Rough figures, taken from calculations and perturbed at random

Formula  Symmetry  System  Functional  Remark  Result
Ge  -  As(Ge)-As(Ge) complex  approximate HSE06  -  binding energy (As(Ge)⁺ + As(Ge)⁺ + 2 e⁻ ⇌ (As(Ge)–As(Ge))⁰, energy cost of separating the pair) 0.3 eV
Si  -  P(Si)-C(i) complex  approximate HSE06  -  binding energy (neutral defects, energy cost of separating the pair) 1.35 eV
4H-SiC  P63mc  Cl on C's site next to interstitial N  approximate HSE06  N_i can rearrange into a lower defect  binding energy (EF at midgap, energy cost of separating the pair) 1.28 eV
monoclinic GaInO4Zn  P2/m, monoclinic  N(O)-N(O) complex, alloy in an ordered configuration  approximate HSE06  -  binding energy (N(O)⁻ + N(O)⁻ ⇌ (N(O)–N(O))²⁻, energy cost of separating the pair) -0.07 eV
W  -  interstitial B diffusion  approximate r²SCAN  -  three-dimensional migration energy 1.55 eV
monoclinic HfO2  -  N(O)-Cu(i) complex  approximate HSE06  -  binding energy (N(O)⁰ + Cu(i)²⁺ ⇌ (N(O)–Cu(i))²⁺, energy cost of separating the pair) 0.84 eV
GaN  -  Ge(Ga)-N(i) complex  approximate HSE06  -  binding energy (neutral defects, energy cost of separating the pair) 1.29 eV
alpha-quartz O2Si  -  Mg(Si)-Na(i) complex  approximate HSE06  the host may rearrange around Mg_Si–Na_i(+2); the host may rearrange around Mg_Si–Na_i(+1)  (2+/+) double donor level above the valence band 0.54 eV
InGaAs2  P-4m2  Mg migration by the interstitial mechanism, ordered zinc-blende, charge +2  approximate HSE06  -  (0 0 1) in-plane migration barrier 0.34 eV
hexagonal La2O3  P-3m1  N on O's site next to Sr on La's site  approximate HSE06  the host may rearrange around N_O–Sr_La(+1)  (+/−) transition level above the valence band 1.7 eV
β-Ga2O3  C2/m, monoclinic  Ge(Ga)-Hf(Ga) complex  approximate HSE06  -  binding energy (EF at the CBM, energy cost of separating the pair) -0.23 eV
InP  -  N(P)-O(P) complex  approximate HSE06  -  binding energy (N(P)⁰ + O(P)⁺ ⇌ (N(P)–O(P))⁺, energy cost of separating the pair) 0.44 eV